Machine-learning estimates, not calculations

* polar orthorhombic HfO2 (space group Pca21), one Ca atom in place of a host Hf atom as a nearest neighbour of a single Al atom replacing Hf: surrogate HSE06 association energy for Al_Hf(-1) + Ca_Hf(0) → Al_Hf–Ca_Hf(-1) 1.24 eV